At the ML-r2SCAN level, non-crystalline Lu₀.₅Hf₀.₄Si₀.₁O₁.₁₄₆N₀.₄₀₃ (remark: a learned potential made the glass) shows an ε(0) of 17.9.
According to ML-r2SCAN, amorphous Ta47Si37Al16 oxide (remark: a learned potential made the glass) has an ε(0) of 8.9.
At the ML-r2SCAN level, non-crystalline Zr₀.₇₉Ti₀.₂₁O₀.₈₃₉N₀.₇₇₄ (remark: a learned potential made the glass) shows an ε(0) of 30.6.
According to ML-r2SCAN, amorphous La62Ti28Al6Hf4 oxide (remark: a learned potential made the glass) has an ε(0) of 23.6.
According to ML-r2SCAN, amorphous Ge54Lu28Zr18 oxide (remark: a learned potential made the glass) has an ε(0) of 11.9.
According to ML-r2SCAN, non-crystalline Ge₁₄Si₁₄Sb₁₅Te₅₇ (remark: a learned potential made the glass) has an ε(0) of 22.7.
According to ML-r2SCAN, amorphous Si40Mg21P23Se16 (remark: a learned potential made the glass) has an ε(0) of 11.9.
According to ML-r2SCAN, amorphous Se76Ca24 oxide (remark: a learned potential made the glass) has an ε(0) of 9.0.
At the ML-r2SCAN level, non-crystalline Ga₂₂Ge₂₈S₅₀ (remark: a learned potential made the glass) shows an ε(0) of 15.3.
According to ML-r2SCAN, non-crystalline Sb₃₉Se₃₆S₂₅ (remark: a learned potential made the glass) has an ε(0) of 25.8.
According to ML-r2SCAN, non-crystalline (HfO₂)₀.₈₂₄(Al₂O₃)₀.₁₄₇(Ta₂O₅)₀.₀₂₉ (remark: a learned potential made the glass) has an ε(0) of 16.9.
At the ML-r2SCAN level, non-crystalline (SiO₂)₀.₆₅₁(Al₂O₃)₀.₁₈₃(TiO₂)₀.₁₆₆ (remark: a learned potential made the glass) shows an ε(0) of 5.95.
According to ML-r2SCAN, non-crystalline (TiO₂)₀.₈₈₁(HfO₂)₀.₀₈₃(Bi₂O₃)₀.₀₃₆ (remark: a learned potential made the glass) has an ε(0) of 31.4.
According to ML-r2SCAN, non-crystalline (La₂O₃)₀.₂₆₉(Y₂O₃)₀.₂₂₄(HfO₂)₀.₂₉₉(TiO₂)₀.₂₀₉ (remark: a learned potential made the glass) has an ε(0) of 22.1.
According to ML-r2SCAN, non-crystalline Ge₁₇Sb₁₃Te₁₉Se₅₁ (remark: a learned potential made the glass) has an ε(0) of 15.5.
At the ML-r2SCAN level, non-crystalline (SiO₂)₀.₅₀₉(La₂O₃)₀.₁₈₃(MgO)₀.₃₀₈ (remark: a learned potential made the glass) shows an ε(0) of 12.1.
According to ML-r2SCAN, non-crystalline (SiO₂)₀.₆₅₄(K₂O)₀.₂₀₈(CaO)₀.₀₈₈(P₂O₅)₀.₀₅ (remark: a learned potential made the glass) has an ε(0) of 6.02.
According to ML-r2SCAN, non-crystalline (Al₂O₃)₀.₆₃₃(B₂O₃)₀.₂₀₂(ZrO₂)₀.₁₆₅ (remark: a learned potential made the glass) has an ε(0) of 8.6.
According to ML-r2SCAN, non-crystalline (Ga₂O₃)₀.₄₈(In₂O₃)₀.₂₇(Al₂O₃)₀.₂₅ (remark: a learned potential made the glass) has an ε(0) of 11.8.
According to ML-r2SCAN, amorphous Ta81Fe19 oxide (remark: a learned potential made the glass) has an ε(0) of 18.6.
At the ML-r2SCAN level, non-crystalline (SiO₂)₀.₉₆(HfO₂)₀.₀₄ (remark: a learned potential made the glass) shows an ε(0) of 4.01.
According to ML-r2SCAN, non-crystalline In₉Ge₅₄Si₉Te₂₈ (remark: a learned potential made the glass) has an ε(0) of 25.3.
According to ML-r2SCAN, non-crystalline Al₀.₇₆Te₀.₂₄O₀.₆₉₅N₀.₆₁₇ (remark: a learned potential made the glass) has an ε(0) of 12.5.
At the ML-r2SCAN level, non-crystalline (Al₂O₃)₀.₃₁₆(GeO₂)₀.₄₈₇(SiO₂)₀.₁₃₂(WO₃)₀.₀₆₆ (remark: a learned potential made the glass) shows an ε(0) of 7.45.
According to ML-r2SCAN, amorphous B74Si20Ta6 oxide (remark: a learned potential made the glass) has an ε(0) of 4.07.
According to ML-r2SCAN, non-crystalline (HfO₂)₀.₃₃(ZrO₂)₀.₃₁₉(TiO₂)₀.₂₈₇(Y₂O₃)₀.₀₆₄ (remark: a learned potential made the glass) has an ε(0) of 22.7.
According to ML-r2SCAN, amorphous Al58Sr42 oxide (remark: a learned potential made the glass) has an ε(0) of 10.3.
According to ML-r2SCAN, amorphous Si56Na23Zr21 oxide (remark: a learned potential made the glass) has an ε(0) of 7.37.
At the ML-r2SCAN level, amorphous B80Hf20 oxide (remark: a learned potential made the glass) shows an ε(0) of 5.88.
According to ML-r2SCAN, non-crystalline (Ta₂O₅)₀.₉₂(Y₂O₃)₀.₀₈ (remark: a learned potential made the glass) has an ε(0) of 19.0.
According to ML-r2SCAN, non-crystalline (TiO₂)₀.₈₂(Nb₂O₅)₀.₁₂₄(SiO₂)₀.₀₅₆ (remark: a learned potential made the glass) has an ε(0) of 27.5.
At the ML-r2SCAN level, non-crystalline (ZrO₂)₀.₉₁(SiO₂)₀.₀₉ (remark: a learned potential made the glass) shows an ε(0) of 21.9.